Surrogate-model predictions for known or invented materials (not first-principles results)

Calculations on orthorhombic Ca3AlSb3 (space group #62) with ML-r²SCAN+rVV10 yield an effective mass of electrons of 0.3 m0.
With ML-HSE06 with spin-orbit coupling where it matters, over all directions, we obtain for CdSiN2 (space group Pna21) an effective mass of electrons of 0.3 m0.
Calculations on triclinic Ba3Na2Zn2Ga2Ge2O13 (space group #2) (carriers: electrons) with ML-HSE06 with spin-orbit coupling where it matters yield an effective mass of electrons of 0.4 m0.
With ML-r²SCAN+rVV10, we obtain for Rb4CdAs2 (space group R-3m) an effective mass of electrons of 0.26 m0.
With ML-r²SCAN, we obtain for orthorhombic CaY2HfSe6 (space group #63) an effective mass of electrons of 0.7 m0.
Calculations on MnZnH4 (space group C2/m) with ML-r²SCAN+U+rVV10 yield an effective mass of electrons of 0.8 m0.
With ML-r²SCAN+rVV10, we obtain for triclinic RbPdS3 (space group #2) an effective mass of electrons of 1.2 m0.
With ML-HSE06 with spin-orbit coupling where it matters, over all directions, we obtain for orthorhombic CdSeO3·H2O (space group #62) an effective mass of electrons of 1.4 m0.